Machine-learning estimates, not calculations

Q: What does ML-DFT-r2SCAN give for C migration by the vacancy mechanism in ZrO2 (P42/nmc) (tetragonal, on O's site, paired with a vacancy of O, charge -2)?
A: The migration barrier is 2.58 eV.

Q: What does ML-estimated DFT-HSE06 give for W migration by the interstitial mechanism in GeO2 (P3121) (α-quartz, charge +6)?
A: The migration barrier is 1.8 eV.

Q: What does estimated DFT-HSE06 give for diffusion of interstitial Br in TiO2 (titanium dioxide) (P42/mnm, no. 136) (rutile, charge state +3)?
A: The migration barrier is 1.17 eV.

Q: What does estimated DFT-r2SCAN give for O-vacancy-assisted migration of O-site As in La2O3 (lanthana) (P-3m1, no. 164) (hexagonal, charge state +1)?
A: The migration barrier is 1.93 eV.

Task: estimate the estimated DFT-r2SCAN result for Pt migration by the interstitial mechanism in Cu2O (Pn-3m) (cuprite, charge 0).
Answer: migration barrier 0.56 eV

Q: What does ML-estimated DFT-r2SCAN give for La migration by the vacancy mechanism in Sc2O3 (Ia-3) (bixbyite, on Sc's site, paired with a vacancy of Sc, charge -3)?
A: The migration barrier is 2.88 eV.

Q: What does ML-estimated DFT-r2SCAN give for diffusion of interstitial Fe in AlN (aluminum nitride) (P63mc, no. 186) (wurtzite, charge state +3)?
A: The migration barrier is 2.07 eV.

Task: estimate the ML-predicted DFT-r2SCAN result for Si-vacancy-assisted migration of Si-site Mg in SiC (silicon carbide) (P63mc, no. 186) (4H, charge state -2).
Answer: migration barrier 3.68 eV

Task: estimate the estimated DFT-r2SCAN result for diffusion of interstitial As in GaN (gallium nitride) (P63mc, no. 186) (wurtzite, charge state +1).
Answer: migration barrier 1.06 eV

Task: estimate the estimated DFT-r2SCAN result for Nb-vacancy-assisted migration of Nb-site Hf in Nb (niobium) (Im-3m, no. 229) (bcc).
Answer: migration barrier 1.03 eV

Q: What does ML-DFT-HSE06 give for diffusion of interstitial Pd in AlAs (aluminum arsenide) (F-43m, no. 216) (zinc-blende, charge state +2)?
A: The migration barrier is 0.87 eV.

Task: estimate the ML-DFT-HSE06 result for Zn-vacancy-assisted migration of Zn-site Nb in ZnTe (zinc telluride) (F-43m, no. 216) (zinc-blende, charge state +1).
Answer: migration barrier 1.65 eV

Q: What does ML-DFT-HSE06 give for diffusion of interstitial Sn in Al2O3 (aluminum oxide) (C2/m, no. 12) (θ-phase, charge state +2)?
A: The migration barrier is 1.14 eV.

Q: What does surrogate DFT-HSE06 give for diffusion of interstitial Cl in MgO (magnesium oxide) (Fm-3m, no. 225) (rock-salt, charge state -1)?
A: The migration barrier is 1.43 eV.

Q: What does surrogate DFT-r2SCAN give for Si-vacancy-assisted migration of Si-site vanadium in Si (silicon) (Fd-3m, no. 227) (diamond-cubic, charge state -1)?
A: The migration barrier is 1.67 eV.

Task: estimate the surrogate DFT-r2SCAN result for diffusion of interstitial Ta in CaF2 (calcium fluoride) (Fm-3m, no. 225) (fluorite-type, charge state +5).
Answer: migration barrier 3.34 eV

Q: What does surrogate DFT-r2SCAN give for diffusion of interstitial W in CdTe (cadmium telluride) (F-43m, no. 216) (zinc-blende, charge state 0)?
A: The migration barrier is 0.93 eV.

Task: estimate the surrogate DFT-HSE06 result for diffusion of interstitial Ni in Ga2O3 (gallium(III) oxide) (C2/m, no. 12) (β-phase, charge state 0).
Answer: migration barrier 0.36 eV

Task: estimate the ML-predicted DFT-r2SCAN result for Si migration by the interstitial mechanism in GaAs (F-43m) (zinc-blende, charge -2).
Answer: migration barrier 0.92 eV

Task: estimate the surrogate DFT-r2SCAN result for diffusion of interstitial K in BN (boron nitride) (P63/mmc, no. 194) (hexagonal, charge state +1).
Answer: migration barrier 0.31 eV

Task: estimate the ML-DFT-r2SCAN result for N-vacancy-assisted migration of N-site Ga in TaN (tantalum nitride) (P-6m2, no. 187) (WC-type).
Answer: migration barrier 4.99 eV

Task: estimate the estimated DFT-HSE06 result for Nb migration by the vacancy mechanism in GaP (F-43m) (zinc-blende, on Ga's site, paired with a vacancy of Ga, charge -1).
Answer: migration barrier 2.24 eV

Task: estimate the estimated DFT-r2SCAN result for Zn-vacancy-assisted migration of Zn-site Nb in ZnO (zinc oxide) (P63mc, no. 186) (wurtzite, charge state +1).
Answer: migration barrier 1.78 eV

Q: What does surrogate DFT-r2SCAN give for diffusion of interstitial As in HfO2 (hafnia) (Pca21, no. 29) (polar orthorhombic, charge state +3)?
A: The migration barrier is 2.15 eV.